formula, symmetry, functional, density [g/cm³]
tetragonal La2ScAgPd, "I4/m, tetragonal", ML-r2SCAN meta-GGA, 6.7
RbLiGa2Cl8, R-3, ML-r2SCAN+rVV10, 2.8